Predictions of a model fitted to DFT for materials that may not exist:

compound	symmetry	functional	electron-phonon resistivity at 300 K [μΩ·cm]
W2Ni3B	P63/mmc	ML-DFT-r2SCAN	46